Learned estimates of DFT results for possibly hypothetical materials (not simulated directly).

In0.5Al0.5As0.8125Sb0.1875/In0.3125Al0.5625Ga0.125As0.3125P0.6875 heterostructure on a (001) GaAs0.875P0.125 substrate; ML-HSE06 + SOC (remark: this method failed a lab check); valence band step from the second layer to the first layer: 0.85 eV
Sn5O6 (P2/c); ML-r²SCAN+rVV10; predicted band gap: 1.49 eV
cubic NbO(100) covered by cubic TiW(110) [bcc (110)], lattice match 2; ML-r²SCAN+rVV10 (remark: this method failed a lab check); work of separation: 4.31 J/m^2
Cs2Sb2P18Pd3Pt7 (Cmcm); ML-r²SCAN+rVV10; predicted band gap: 0.16 eV